Values estimated by a neural network for known or invented materials (not first-principles results)

When the a-SiO₂/a-HfO₂ interface with Li–La oxide interlayer (cation ratio 75:25) is calculated with ML-r²SCAN (remark: a learned potential made the glass; this method failed a lab check; the HfO2 is largely crystalline), the threshold voltage shift is -0.836 V.
We ran ML-HSE06, on the structure from r2SCAN+U on zinc orthosilicate (Zn₂SiO₄) [P2₁/c, No. 14] and found that its optical dielectric constant is 2.89.
When Sr₃SeS₂ [Immm, No. 71] is calculated with ML-r2SCAN+rVV10, the formation enthalpy is -2.45 eV per atom.
We ran ML-r²SCAN on Sr₃Zn₂O₄F₂ [P3, No. 143] and found that its estimated energy band gap is 2.69 eV.